Estimates for ideal, clean interfaces

Within ML-estimated r²SCAN+rVV10, Nb3Si(100) (P42/n) covered by ZrSi2(010) (Cmcm) is found to have an ideal work of separation (W_sep) of 4.02 J/m². Within ML-estimated r²SCAN+rVV10, VB2(10-11) (P6/mmm) covered by TiIr3(110) (Pm-3m) is found to have an ideal work of separation (W_sep) of 4.42 J/m². Within ML-estimated r²SCAN+rVV10, YVO4(100) (I41/amd) covered by Y2C(0001) (R-3m) (remark: this method failed a lab check: work of separation) is found to have an ideal work of separation (W_sep) of 2.08 J/m². Na2O(111) (Fm-3m) covered by Sc5Si3(0001) (P63/mcm) was studied in ML-estimated r²SCAN+rVV10 (remark: this method failed a lab check: work of separation), where its ideal work of separation (W_sep) equals 1.59 J/m². Ni2Si(001) (Pnma) covered by NbSe2(0001) (P63/mmc) was studied in ML-estimated r²SCAN+rVV10, where its ideal work of separation (W_sep) equals 1.38 J/m². AlInN2(110) (Pmc21) [wurtzite (10-10)] covered by Ta(110) (Im-3m) was studied in ML-estimated r²SCAN+rVV10 (remark: this method failed a lab check: work of separation), where its ideal work of separation (W_sep) equals 3.08 J/m². the Nb-ended Nb2AlC(0001)–Ca(111) interface was studied in ML-estimated r²SCAN+rVV10 (remark: this method has passed no lab check, and failed one on pairs that react), where its separation work equals 2.31 J/m². Within ML-estimated r²SCAN+rVV10, Ta2Se3(10-1) (P21/m) covered by Zn(0001) (P63/mmc) is found to have an ideal work of separation (W_sep) of 0.58 J/m². R-3m BaSiF6(11-20) on Pnma CaH2(001) was studied in ML-estimated r²SCAN+rVV10, where its ideal work of separation (W_sep) equals 0.46 J/m². Within ML-estimated r²SCAN+rVV10, TiSi2(001) (Fddd) covered by YH2(111) (Fm-3m) is found to have an ideal work of separation (W_sep) of 2.02 J/m². HfH2(101) (I4/mmm) covered by Ta(110) (Im-3m) was studied in ML-estimated r²SCAN+rVV10, where its ideal work of separation (W_sep) equals 3.78 J/m². Within ML-estimated r²SCAN+rVV10, Pm-3m TiRe(110) on P4/nmm BaHCl(001) (remark: this method failed a lab check: work of separation) is found to have an ideal work of separation (W_sep) of 0.87 J/m². Within ML-estimated r²SCAN+rVV10, P4/mmm TiAl(110) on Cmcm DyCl3(010) (remark: this method failed a lab check: work of separation) is found to have an ideal work of separation (W_sep) of 0.49 J/m². Within ML-estimated r²SCAN+rVV10, BaPdS2(110) (Cmcm) covered by Ti3Al(0001) (P63/mmc) (remark: this method failed a lab check: work of separation) is found to have an ideal work of separation (W_sep) of 2.14 J/m². BaWO4(001) (I41/a) covered by ZrSe3(001) (P21/m) was studied in ML-estimated r²SCAN+rVV10, where its ideal work of separation (W_sep) equals 0.28 J/m². Within ML-estimated r²SCAN+rVV10, the TiAl-ended Ti3AlC(111)–Y(0001) interface (remark: this method has passed no lab check, and failed one on pairs that react) is found to have a separation work of 2.82 J/m².